Learned estimates of DFT results for real and hypothetical materials (not calculations):

formula  space group  method  result
cubic Sr₃Co₄Ca₄  I-43m  ML-r²SCAN  interband ε2 at 5 eV 2.6
CaNiGaSi  R3m  ML-r²SCAN  ρ0λ product 14 ×10⁻¹⁶ Ω m²